crystal; functional; remark; interfacial work of separation [J/m²]
Si-terminated A15-structured V3Si(111)–Ta(110) interface; ML-r2SCAN+rVV10; this method failed a lab check; 4.5
anti-CdI2-structured Nb2C(0001)–Ti(0001) interface; ML-r2SCAN+rVV10; this method failed a lab check; 4.9
delafossite-structured PdCoO2(01−12)–K(110) interface; ML-r2SCAN+rVV10; this method failed a lab check; 1.5
ζ-Fe2N-structured W2C(111)–In(101) interface; ML-r2SCAN+rVV10; this method failed a lab check; 2.4
pseudobrookite-structured Ta3N5(011)–Ca(111) interface; ML-r2SCAN+rVV10; this method failed a lab check; 1.9
CuZn(110) on PtCoO2(01−12) (delafossite structure); ML-r2SCAN+rVV10; this method failed a lab check; 2.1
Sr(001) on MgWO4(−111) (wolframite structure); ML-r2SCAN+rVV10; this method failed a lab check; 1.6
Si3N4(0001) (α-silicon nitride type)–Bi(0001) interface; ML-r2SCAN+rVV10; this method failed a lab check; 0.4
Au(001) on PtSi(111) (MnP structure); ML-r2SCAN+rVV10; this method failed a lab check; 2.4
scheelite-structured BaWO4(001)–RuAl(110) interface; ML-r2SCAN+rVV10; this method failed a lab check; 0.8
GeO2(110) (rutile type)–W(110) interface; ML-r2SCAN+rVV10; this method failed a lab check; 2.0
SiO2(001) (α-cristobalite type)–Ca(001) interface; ML-r2SCAN+rVV10; this method failed a lab check; 2.5
rock salt-structured KCl(001)–Rh(111) interface; ML-r2SCAN+rVV10; this method failed a lab check; 0.5
fluorite-structured NiSi2(110)–TiN(001) interface; ML-r2SCAN+rVV10; this method failed a lab check; 1.5
Ag(001) on Sc-ended ScB2(0001) (aluminium diboride structure); ML-r2SCAN+rVV10; this method failed a lab check; 2.8
Ta-terminated ε-Fe2N-structured Ta2N(0001)–Pd(111) interface; ML-r2SCAN+rVV10; this method failed a lab check; 5.7
rhenium diboride-structured ReB2(10−10)–In(101) interface; ML-r2SCAN+rVV10; this method failed a lab check; 2.5
Al-terminated aluminium diboride-structured AlB2(0001)–Zr(0001) interface; ML-r2SCAN+rVV10; this method failed a lab check; 4.3
B-terminated CuAl2-structured Ta2B(001)–TiAl(101) interface; ML-r2SCAN+rVV10; this method failed a lab check; 4.4
CuZn(110) on CaZrO3(001) (orthorhombic perovskite structure); ML-r2SCAN+rVV10; this method failed a lab check; 1.0
Zn(0001) on K-ended KMgF3(001) (cubic perovskite structure); ML-r2SCAN+rVV10; this method failed a lab check; 0.3
MgB-terminated aluminium diboride-structured MgB2(10−14)–Cr(110) interface; ML-r2SCAN+rVV10; this method failed a lab check; 3.1
rock salt-structured KCl(110)–Zr(0001) interface; ML-r2SCAN+rVV10; this method failed a lab check; 0.7
Sn-terminated orthorhombic perovskite-structured CaSnO3(010)–La(111) interface; ML-r2SCAN+rVV10; this method failed a lab check; 3.7
berlinite-structured GaPO4(01−12)–TiAl(101) interface; ML-r2SCAN+rVV10; this method failed a lab check; 1.8
Tl(0001) on HfC(110) (rock salt structure); ML-r2SCAN+rVV10; this method failed a lab check; 2.1
B-terminated rhombohedral MoB2-structured MoB2(0001)–La(001) interface; ML-r2SCAN+rVV10; this method failed a lab check; 3.9
Ca-terminated orthorhombic perovskite-structured CaSnO3(010)–Cr(110) interface; ML-r2SCAN+rVV10; this method failed a lab check; 1.4
antifluorite-structured Li2O(111)–Fe(110) interface; ML-r2SCAN+rVV10; this method failed a lab check; 0.8
Ba(110) on TiO2(001) (anatase structure); ML-r2SCAN+rVV10; this method failed a lab check; 1.9
X1 oxyorthosilicate-structured La2SiO5(100)–Na(110) interface; ML-r2SCAN+rVV10; this method failed a lab check; 0.7
thortveitite-structured Sc2Si2O7(110)–Sn(100) interface; ML-r2SCAN+rVV10; this method failed a lab check; 0.4